Task: estimate the ML-r2SCAN, quasi-harmonic to first order result for SrCrCoP2 (Pm, no. 6).
Answer: direction-averaged linear expansion coefficient α_L(300 K) computed with the r2SCAN functional 12.7 ×10⁻⁶ K⁻¹

Task: estimate the ML-r²SCAN result for Hf2Ru (P-3m1, no. 164).
Answer: compression modulus 156 GPa

Q: What does ML-HSE06 give for C12H10Dy2O16 (P-1) (remark: 4f levels left out)?
A: The estimated bandgap is 4.75 eV.

Q: What does ML-r2SCAN+rVV10 give for Tl2NiS2 (Immm)?
A: The estimated bandgap is 0.14 eV.